Estimated by a model fitted to DFT

Calculations on a complex of In substituting for Hf and substitutional Y on the Hf sublattice in monoclinic HfO2 in P21/c with surrogate HSE06 (remark: shallow levels aren't counted) yield a +1/0 ionization level above the VBM of 0.28 eV.